Approximate values from a learned model for possibly hypothetical materials (not first-principles results):

ML-r²SCAN gives a single platinum impurity atom in cubic Cr (Im3̄m) an enthalpy of dissolution of the solute from its elemental form of -0.20 eV. ML-r²SCAN predicts that hexagonal AlZr₄N₃ (P6₃/mmc) has a predicted bandgap energy of 0.00 eV. ML-r2SCAN+rVV10 predicts that cubic Li₃TeF (Pm3̄m) has a predicted bandgap energy of 3.56 eV. ML-r²SCAN gives the (310) surface of tetragonal Cu₂Ir₅AlB₂ (P4/mbm) an E_surf of 2.34 J/m^2. ML-HSE gives LiScF4 (Pbcn) a predicted bandgap energy of 9.18 eV. ML-r²SCAN gives orthorhombic RbNbSb₂TeO₉ (Pmm2) a modulus of rigidity of 40.0 GPa. ML-r²SCAN predicts that tetragonal CaTbAlGa₄Pd₇ (I4/mmm) has a modulus of rigidity of 36.8 GPa. ML-r2SCAN+rVV10 predicts that the (010) surface of orthorhombic Ca₂NIr (Pnma) has a work function φ of 2.79 eV. ML-PBEsol with spin–orbit coupling gives trigonal Rb₂Bi₇ (P3̄m1) a ρ(300 K) of 103 micro-ohm cm. ML-r²SCAN gives tetragonal La₂YCu₂ (P4/mbm) a plasma frequency of 2.82 eV. ML-r2SCAN+rVV10 predicts that nickel(111) deposited on Zr-terminated zirconium diboride (0001) (remark: this method failed a lab check) has a work of separation (WoS) of 5.07 J/m^2. ML-r²SCAN gives the Ti host with Nb solute at T = 550 K a ΔG_seg at grain boundaries of -0.26 eV. ML-r²SCAN predicts that orthorhombic Sr(OH)F (Pmn2₁) has a static relative permittivity of 7.2. ML-r2SCAN+rVV10 predicts that barium(110) deposited on rhenium diboride (112̄0) (remark: this method failed a lab check) has a work of separation (WoS) of 2.54 J/m^2. ML-r2SCAN+rVV10 gives a neutral carbon vacancy defect (v_C) in triclinic C₁₅H₁₃NO₄ (P1̄) (C-rich conditions) an E_form of 0.28 eV. ML-r2SCAN+rVV10 predicts that tetragonal Cs₂GeCl₅F (I4mm) has an electron effective mass of 0.66 m_0. ML-r2SCAN+rVV10 with HSE06 band edges predicts that zirconium disilicide (010) deposited on scandium fluoride (110) (remark: this method failed a lab check) has an Ec − EF at the interface of 1.72 eV. ML-HSE06 on a learned potential's paths gives migration of the silver vacancy in triclinic Ag₂NiGeS₄ (P1) (ion charge: 1, path: the easiest) an E_mig of 0.40 eV. ML-r2SCAN+rVV10 gives the (010) surface of monoclinic Si₆H₁₀Cu₂N₂₀ (P2₁/c) (from the bulk band edges) an ionisation energy of 5.10 eV. ML-r2SCAN+rVV10 with HSE06 band edges gives R-3m Ba2NF(10-14) on P-4m2 AlGaAs2(001) [zincblende (100)] a band offset VBM(Ba₂NF) − VBM(AlGaAs₂) of -0.22 eV. ML-r2SCAN with hybrid band edges predicts that gallium nitride covered by a-Pr₀.₆Y₀.₄O₁.₅ (remark: a learned potential made the glass; this method failed a lab check; 4f levels left out) has an electron injection barrier of 1.44 eV. ML-r2SCAN+rVV10 with HSE06 band edges gives a bromine dopant on a sulfur site (Br_S) in rhombohedral InS (R3m) (under the most favorable growth conditions for the defect) (remark: further charges may be stable) an E_form (EF at midgap) of 0.48 eV. ML-r²SCAN gives rhombohedral Ba₃Fe₂O₆ (R3̄c) a modulus of rigidity of 43.4 GPa. ML-r2SCAN+rVV10 predicts that amorphous Fe41Si35Hf14Ba10 oxide (remark: a learned potential made the glass) has a Young's modulus of 75 GPa. ML-r2SCAN+rVV10 gives orthorhombic ordered Y₂Zn₃Sb₁.₅As₄.₅Pt (Pmn2₁) an E_f of -0.74 eV atom⁻¹. ML-GGA-PBEsol predicts that orthorhombic NdRh₂Sc (Pmma) has a ρ(300 K) of 19.3 micro-ohm cm. ML-HSE06 with spin–orbit coupling predicts that the AlAs₀.₆₈₇₅P₀.₃₁₂₅/In₀.₅Al₀.₄₃₇₅Ga₀.₀₆₂₅As interface grown on GaAs(001) (remark: this method failed a lab check) has a band offset VBM(AlAs₀.₆₈₇₅P₀.₃₁₂₅) − VBM(In₀.₅Al₀.₄₃₇₅Ga₀.₀₆₂₅As) of -0.59 eV. ML-HSE06 with spin–orbit coupling predicts that the Al₀.₁₈₇₅Ga₀.₈₁₂₅As/Al₀.₄₃₇₅Ga₀.₅₆₂₅As₀.₇₅Sb₀.₂₅ interface grown on InAs(001) (remark: this method failed a lab check) has a band offset VBM(Al₀.₁₈₇₅Ga₀.₈₁₂₅As) − VBM(Al₀.₄₃₇₅Ga₀.₅₆₂₅As₀.₇₅Sb₀.₂₅) of 0.01 eV. ML-r2SCAN with HSE06 band edges predicts that TiCu on Si(001), with segregated In (remark: this method failed a lab check) has an Ec − EF at the interface of 0.36 eV. ML-r²SCAN gives the (101̄) surface of monoclinic C₇H₈N₄S (P2₁) an ionisation energy of 5.31 eV. ML-r2SCAN+U predicts that weberite-type Na₂NiCrF₇ (at a temperature of 300 K) has a phonon thermal conductivity of the isotopically pure crystal of 1.81 W m-1 K-1. ML-r2SCAN with HSE06 band edges gives a nitrogen dopant on a tellurium site (N_Te) in monoclinic RuSbTe (P2₁/c) (remark: further charges may be stable) an ε(-1/0) − Ev of 0.59 eV.